Estimated by a model fitted to DFT

CuAl₂ (101)/HgF₂ (100) interface by ML-r²SCAN+rVV10 (remark: this method failed a lab check: work of separation) -> work of separation 3.37 J m-2
B (011̄2)/AlGaN₂ (010) [wurtzite (10-10)] interface by ML-r²SCAN+rVV10 -> work of separation 2.9 J m-2